Surrogate-model predictions

compound, symmetry, system, functional, remark, result
c-BN, -, Ca atom occupying a B lattice site next to an In atom occupying a B lattice site, estimated HSE06, shallow levels aren't counted, (0/+) defect level above the top of the valence band 0.79 eV
cubic Y2O3, Ia-3, P atom occupying an Y lattice site next to a Si atom occupying an Y lattice site, estimated HSE06, shallow levels aren't counted, (−/+) defect level above the top of the valence band 4.47 eV